## stack with a mixed oxide of terbium (75%) and boron (25%) between amorphous SiO₂ and amorphous HfO₂
ML-r2SCAN results
remark: a learned potential made the glass; this method failed a lab check; the HfO2 is largely crystalline
shift in threshold voltage: -0.330 V

## glassy Si–Nb–O–N (24 at.% Si, 10.3 at.% Nb, 49.2 at.% O and 16.4 at.% N)
ML-r²SCAN+rVV10 results
remark: a learned potential made the glass
ΔE_form: -2.38 eV atom⁻¹

## a-MoNiC (atomic ratio Mo:Ni:C = 65:12:23)
ML-r2SCAN results
remark: a learned potential made the glass; the modulus is about 15% above a fully relaxed glass's
Young's modulus E: 205 GPa

## MgZn₃Se₄ [No. 121], Ag_{Zn}, in the growth that favours it most
ML-r²SCAN with HSE06 band edges results
remark: further charges may be stable
E_form (EF at midgap): 0.34 eV

## ZnSiSe₃ [No. 122]
ML-r²SCAN and r²SCAN+rVV10 results
clamped-ion dielectric permittivity ε(∞): 6.29

## NbIrZn [Cmcm], (130) surface
ML-RPBE results
hydrogen adsorption energy calculated with the RPBE functional: -0.54 eV

## K4Be2Si2S7O [C2/c]
ML-r2SCAN results
me*: 0.68 mₑ

## glassy InGeSeS (atomic ratio In:Ge:Se:S = 11:18:58:13)
ML-r2SCAN results
remark: a learned potential made the glass
zero-frequency dielectric constant: 10.2